crystal	symmetry	system	theory	result
RbTi2(PO4)3	R-3c	at 300 K	ML-DFT (r2SCAN)	isotopically pure lattice thermal conductivity 2.12 W/mK
Zn2SiAs5	I-42m, no. 121	-	ML-DFT (r2SCAN)	estimated E_gap 0.00 eV